Pt3Sn(111) coating on WO3(010) by ML-r2SCAN+rVV10 with HSE06 band edges => n-type Schottky barrier height 0.12 eV